Machine-learning estimates, not calculations

surrogate hybrid DFT (HSE06) predicts that Re on Al's site next to interstitial N in θ-Al2O3 (C2/m) (remark: shallow levels aren't counted) has a (0/+) thermodynamic transition level above the valence band edge of 3.29 eV.
ML-estimated hybrid DFT (HSE06) gives an interstitial Mn atom adjacent to an interstitial Ni atom (Mnᵢ–Niᵢ) in hafnium oxide (Pca2₁) (remark: shallow levels aren't counted) a (5+/6+) thermodynamic transition level above the valence band edge of 1.07 eV.